Task: estimate the ML-r2SCAN + SOC result for C4H13InPd2 [P-1].
Answer: conduction spin splitting 0.0 meV

Q: What does ML-r2SCAN + SOC give for LuCO3 [Pbam]?
A: The conduction spin splitting is 0.0 meV.